{"compound": "Li₃MgSiN₃", "space_group": "Pbca", "method": "ML-DFT-r2SCAN", "mh [m0]": 3.3}